Q: What does an ML model of a dielectric-dependent hybrid + SOC give for β-Al1.25In0.25Ga0.5O3/β-(AlxGa1−x)2O3 (x = 0.125) grown on β-Al0.25Ga1.75O3(010) (remark: this method failed a lab check)?
A: The valence band offset E_v(first layer) − E_v(second layer) is -0.17 eV.

Task: estimate the ML model of a dielectric-dependent hybrid + SOC result for PbHfO3/KNbO3 grown on SrHfO3(001) (remark: this method failed a lab check).
Answer: valence band offset E_v(first layer) − E_v(second layer) 0.51 eV

Task: estimate the ML model of a dielectric-dependent hybrid + SOC result for PbSnxTi1−xO3 (x = 0.75)/CaSnO3 grown on Ba0.5Ca0.5Sn0.75Ti0.25O3(001) (remark: this method failed a lab check).
Answer: valence band offset E_v(first layer) − E_v(second layer) 1.31 eV

Task: estimate the ML model of a dielectric-dependent hybrid + SOC result for β-Ga2O3/β-Al0.75In0.5Ga0.75O3 grown on β-In0.5Ga1.5O3(−201) (remark: this method failed a lab check).
Answer: valence band offset E_v(first layer) − E_v(second layer) -0.11 eV

Q: What does an ML model of a dielectric-dependent hybrid + SOC give for Ba0.5Sr0.5Zr0.75Ti0.25O3/PbZrxSn1−xO3 (x = 0.5) grown on PbHf0.75Ti0.25O3(001) (remark: this method failed a lab check)?
A: The valence band offset E_v(first layer) − E_v(second layer) is -0.90 eV.

Task: estimate the ML model of a dielectric-dependent hybrid + SOC result for Ca0.5Pb0.5HfO3/KTaO3 on KTaO3(001) (remark: this method failed a lab check).
Answer: valence band offset E_v(first layer) − E_v(second layer) 1.12 eV

Task: estimate the ML model of a dielectric-dependent hybrid + SOC result for KTaO3/KxNa1−xTaO3 (x = 0.5) grown on LaGaO3(001) (remark: this method failed a lab check).
Answer: valence band offset E_v(first layer) − E_v(second layer) -0.01 eV

Q: What does an ML model of a dielectric-dependent hybrid + SOC give for LaScO3/Ba0.5Ca0.5Zr0.25Hf0.75O3 on SrHfO3(001) (remark: this method failed a lab check)?
A: The valence band offset E_v(first layer) − E_v(second layer) is 0.55 eV.

Task: estimate the ML model of a dielectric-dependent hybrid + SOC result for PbZrxSn1−xO3 (x = 0.25)/SrHfxSn1−xO3 (x = 0.75) grown on BiInO3(001) (remark: this method failed a lab check).
Answer: valence band offset E_v(first layer) − E_v(second layer) 1.02 eV

Task: estimate the ML model of a dielectric-dependent hybrid + SOC result for LaScxY1−xO3 (x = 0.75)/Ca0.5Pb0.5Zr0.5Sn0.5O3 grown on Ba0.5Pb0.5Sn0.5Ti0.5O3(001) (remark: this method failed a lab check).
Answer: valence band offset E_v(first layer) − E_v(second layer) -0.82 eV

Q: What does an ML model of a dielectric-dependent hybrid + SOC give for PbZrxTi1−xO3 (x = 0.25)/CaHfO3 grown on KNbO3(001) (remark: this method failed a lab check)?
A: The valence band offset E_v(first layer) − E_v(second layer) is 1.36 eV.

Task: estimate the ML model of a dielectric-dependent hybrid + SOC result for β-Ga2O3/β-Al0.25In0.5Ga1.25O3 grown on β-In0.5Ga1.5O3(010) (remark: this method failed a lab check).
Answer: valence band offset E_v(first layer) − E_v(second layer) -0.05 eV

Q: What does an ML model of a dielectric-dependent hybrid + SOC give for β-Al0.75In0.5Ga0.75O3/β-Ga2O3 grown on β-AlGaO3(001) (remark: this method failed a lab check)?
A: The valence band offset E_v(first layer) − E_v(second layer) is 0.21 eV.

Task: estimate the ML model of a dielectric-dependent hybrid + SOC result for β-AlInxGa1−xO3 (x = 0.25)/β-(AlxIn1−x)2O3 (x = 0.75) grown on β-Ga2O3(001) (remark: this method failed a lab check).
Answer: valence band offset E_v(first layer) − E_v(second layer) 0.12 eV

Task: estimate the ML model of a dielectric-dependent hybrid + SOC result for SrTiO3/Ba0.5Sr0.5TiO3 on SrTiO3(001) (remark: this method failed a lab check).
Answer: valence band offset E_v(first layer) − E_v(second layer) -0.03 eV

Q: What does an ML model of a dielectric-dependent hybrid + SOC give for CaHfO3/BaZrO3 on BiSc0.25Lu0.75O3(001) (remark: this method failed a lab check)?
A: The valence band offset E_v(first layer) − E_v(second layer) is 0.02 eV.